Machine-learning estimates, not calculations

ML-r²SCAN+rVV10 predicts that P63/mmc Hf3Al3C5(0001) on R-3c InF3(01-12) (remark: this method failed a lab check: work of separation) has a work of interfacial separation of 3.08 J/m^2.
ML-r²SCAN+rVV10 predicts that YMg(110)/α-W(111) has a work of interfacial separation of 3.21 J/m^2.
ML-r²SCAN+rVV10 predicts that P63/mmc Mg(0001) on R-3m Sr3P2O8(01-12) (remark: this method failed a lab check: work of separation) has a work of interfacial separation of 0.75 J/m^2.
ML-r²SCAN+rVV10 gives GaAs(111)B/La4O4Se3(100) a work of interfacial separation of 0.74 J/m^2.
ML-r²SCAN+rVV10 predicts that SrTl(111)/LaInO3(110) (remark: this method failed a lab check: work of separation) has a work of interfacial separation of 1.85 J/m^2.
ML-r²SCAN+rVV10 predicts that Ag2F(10-10)/Pt2Si(112) has a work of interfacial separation of 1.97 J/m^2.
ML-r²SCAN+rVV10 predicts that Pb(110)/Sr4P2O(101) (remark: this method failed a lab check: work of separation) has a work of interfacial separation of 0.92 J/m^2.
ML-r²SCAN+rVV10 predicts that Mo(100)/ZrSe3(101) (remark: this method failed a lab check: work of separation) has a work of interfacial separation of 2.9 J/m^2.
ML-r²SCAN+rVV10 gives TaTe4(100)/PtO2(010) (remark: this method failed a lab check: work of separation) a work of interfacial separation of 1.04 J/m^2.
ML-r²SCAN+rVV10 predicts that Ta(111)/RbLuS2(0001) (remark: this method failed a lab check: work of separation) has a work of interfacial separation of 0.33 J/m^2.
ML-r²SCAN+rVV10 gives AgGaS2(103)/InGaO3(0001) a work of interfacial separation of 1.34 J/m^2.
ML-r²SCAN+rVV10 predicts that SrO(100)/Cu2ZnGeSe4(001) has a work of interfacial separation of 0.73 J/m^2.
ML-r²SCAN+rVV10 predicts that MnSb(10-10)/Ni3Si(100) has a work of interfacial separation of 2.89 J/m^2.
ML-r²SCAN+rVV10 gives Ni3C(01-12)/Cu3Al(100) a work of interfacial separation of 4.02 J/m^2.
ML-r²SCAN+rVV10 gives ScVO4(101)/BaMoO4(001) a work of interfacial separation of 1.02 J/m^2.
ML-r²SCAN+rVV10 predicts that I41md TaP(101) on Im-3m Fe(100) has a work of interfacial separation of 4.11 J/m^2.
ML-r²SCAN+rVV10 predicts that Fm-3m LiBr(110) on Pnma MoO3(100) has a work of interfacial separation of 0.26 J/m^2.
ML-r²SCAN+rVV10 predicts that Te(10-10)/AgInSe2(101) has a work of interfacial separation of 0.32 J/m^2.
ML-r²SCAN+rVV10 predicts that Fd-3m ZrMo2(110) on Pm-3m YbIn(100) has a work of interfacial separation of 3.08 J/m^2.
ML-r²SCAN+rVV10 predicts that P63/mmc MnAs(10-10) on I-42m Cu2CdSnS4(001) (remark: this method failed a lab check: work of separation) has a work of interfacial separation of 0.63 J/m^2.
ML-r²SCAN+rVV10 gives Ti2O(10-10)/AgGaTe2(110) (remark: this method failed a lab check: work of separation) a work of interfacial separation of 2.59 J/m^2.
ML-r²SCAN+rVV10 predicts that MgAu(110)/rhombohedral MoS2(0001) (remark: this method failed a lab check: work of separation) has a work of interfacial separation of 0.62 J/m^2.
ML-r²SCAN+rVV10 predicts that SrTl(100)/Ti2O(01-11) has a work of interfacial separation of 1.9 J/m^2.
ML-r²SCAN+rVV10 gives P-3m1 MgAl2C2(0001) on P-3m1 MgBe2N2(0001) a work of interfacial separation of 0.53 J/m^2.